Estimates for ideal, clean interfaces

Fm-3m Fe3Al(110) on P4/mmm CoPt(101) | ML-r²SCAN+rVV10 | work of separation 4.5 J/m²
Ti(0001) on top of Mo2N(101) | ML-r²SCAN+rVV10 | work of separation 5.04 J/m²
Fm-3m Pt(111) on R-3m Sr3V2O8(01-12) | ML-r²SCAN+rVV10 (remark: this method failed a lab check: work of separation) | work of separation 0.94 J/m²
InP(110) on top of KNbO3(010) | ML-r²SCAN+rVV10 | work of separation 0.93 J/m²
CuAu(101)–Pd-terminated PdCoO2(0001) interface | ML-r²SCAN+rVV10 (remark: this method has passed no lab check, and failed one on pairs that react) | work of separation 3.7 J/m²
CoB(210) on top of SmRh(100) | ML-r²SCAN+rVV10 | work of separation 3.9 J/m²
Ta2Se(001) on top of Cu2ZnSnS4(001) | ML-r²SCAN+rVV10 (remark: this method failed a lab check: work of separation) | work of separation 0.45 J/m²
YMg(100) on top of V2B3(010) | ML-r²SCAN+rVV10 | work of separation 2.73 J/m²
Hf2N2S(0001) on top of ilmenite-type CaSnO3(0001) | ML-r²SCAN+rVV10 | work of separation 0.58 J/m²
Pca21 HfO2(110) on R-3c GaF3(01-12) | ML-r²SCAN+rVV10 | work of separation 1.22 J/m²
Ti4O5(101) on top of BaCu4S3(010) | ML-r²SCAN+rVV10 (remark: this method failed a lab check: work of separation) | work of separation 1.72 J/m²
P-3m1 Sb2Te(0001) on Pm-3m YAg(110) | ML-r²SCAN+rVV10 | work of separation 1.74 J/m²
P63/m Nb3Se4(10-10) on P6222 NbGe2(10-10) | ML-r²SCAN+rVV10 | work of separation 2.14 J/m²
Fm-3m PrH2(110) on Pnma IrSi(010) | ML-r²SCAN+rVV10 | work of separation 2.33 J/m²
PrCd(110) on top of Na2PtO2(011) | ML-r²SCAN+rVV10 (remark: this method failed a lab check: work of separation) | work of separation 1.2 J/m²
CaPtO3(010) on top of InSbS3(001) | ML-r²SCAN+rVV10 | work of separation 1.07 J/m²
Sr2NBr(10-11) on top of Sm2O2S(01-11) | ML-r²SCAN+rVV10 | work of separation 0.79 J/m²
ScNi2(100) on top of WS2(0001) | ML-r²SCAN+rVV10 (remark: this method failed a lab check: work of separation) | work of separation 1.45 J/m²
PtF4(100) on top of LaGaO3(110) | ML-r²SCAN+rVV10 | work of separation 2.37 J/m²
AuZn(100) on top of LaPb3(100) | ML-r²SCAN+rVV10 | work of separation 2.01 J/m²
Rh2S3(100) on top of Zn2SnO4(001) [spinel (100)] | ML-r²SCAN+rVV10 | work of separation 1.11 J/m²
δ-NbN(100) on top of perovskite CaSnO3(100) | ML-r²SCAN+rVV10 (remark: this method failed a lab check: work of separation) | work of separation 2.21 J/m²
Pm-3m MgAu(110) on Fd-3m LaPt2(110) | ML-r²SCAN+rVV10 | work of separation 2.17 J/m²
YMg(110) on top of ZnSe2(110) | ML-r²SCAN+rVV10 (remark: this method failed a lab check: work of separation) | work of separation 3.3 J/m²
SrMg(110) on top of FeNi3(110) | ML-r²SCAN+rVV10 | work of separation 2.65 J/m²
ScAlO3(001) on top of LiB3O5(100) | ML-r²SCAN+rVV10 | work of separation 2.15 J/m²
SmRh(100) on top of NaF(100) | ML-r²SCAN+rVV10 (remark: this method failed a lab check: work of separation) | work of separation 0.72 J/m²
Hf2Si(001) on top of LaZn5(0001) | ML-r²SCAN+rVV10 | work of separation 3.43 J/m²
Au(100) on top of TbHg(100) | ML-r²SCAN+rVV10 | work of separation 3.34 J/m²
Im-3m W(100) on Pm-3n Mo3Ga(100) | ML-r²SCAN+rVV10 | work of separation 5.67 J/m²
P63/mmc NiSb(10-10) on I4/mcm TiSb2(110) | ML-r²SCAN+rVV10 | work of separation 1.62 J/m²
P-3m1 SnSe2(0001) on Pa-3 MgSe2(110) | ML-r²SCAN+rVV10 | work of separation 0.24 J/m²